Predictions of a model fitted to DFT for known or invented materials (not calculations):

[ML-HSE06] Zr3Tl2Se3S6 (P3_1): high-frequency dielectric constant = 7.80